Neural-network predictions for known or invented materials (not calculations).

ML-r2SCAN meta-GGA run on K5TiC8N8 (I-4) finished: highest polar LO phonon frequency = 2155 cm^-1